Surrogate-model predictions

| Crystal | Space group | System | Method | Migration barrier [eV] |
|---|---|---|---|---|
| tetragonal zirconium oxide | #137 | Au interstitial migration, q=+1 | surrogate r2SCAN | 1.5 |
| WSe2 | P63/mmc | Ta migration by the interstitial mechanism, bulk 2H, charge -1 | ML-estimated HSE06 | 1.8 |
| HfO2 | Pca21 | In migration by the interstitial mechanism, polar orthorhombic, charge +1 | ML-r2SCAN | 1.63 |
| zinc blende ZnS | #216 | Re interstitial migration, q=+2 | ML-estimated r2SCAN | 1.08 |
| CaF2 | Fm-3m | Si migration by the interstitial mechanism, fluorite-type, charge +4 | ML-estimated HSE06 | 2.3 |
| β-gallia | #12 | Mo interstitial migration, q=+1 | surrogate HSE06 | 0.76 |
| zinc blende gallium(III) phosphide | #216 | diffusion of the As$_\text{P}$-V$_\text{P}$ complex, q=+1 | ML-estimated r2SCAN | 2.8 |
| zircon-type ZrSiO$_{4}$ | #141 | Ga interstitial migration, q=+1 | ML-predicted r2SCAN | 0.23 |
| 4H-carborundum | #186 | diffusion of the Mo$_\text{Si}$-V$_\text{Si}$ complex, q=0 | estimated r2SCAN | 5.63 |
| zinc blende ZnTe | #216 | diffusion of the As$_\text{Zn}$-V$_\text{Zn}$ complex, q=-1 | surrogate r2SCAN | 1.71 |
| zinc blende ZnSe | #216 | Cr interstitial migration, q=0 | ML-predicted r2SCAN | 0.53 |
| rutile germanium oxide | #136 | B interstitial migration, q=-1 | ML-predicted r2SCAN | 1.8 |
| orthorhombic disilicon dinitride oxide | #36 | Cr interstitial migration, q=+3 | ML-r2SCAN | 0.73 |
| Al2O3 | R-3c | He migration by the interstitial mechanism, corundum, charge +2 | estimated r2SCAN | 2.93 |
| tetragonal stannous oxide | #129 | Ta interstitial migration, q=+2 | estimated r2SCAN | 1.13 |
| orthorhombic yttrium trifluoride | #62 | Zr interstitial migration, q=+2 | ML-estimated r2SCAN | 1.72 |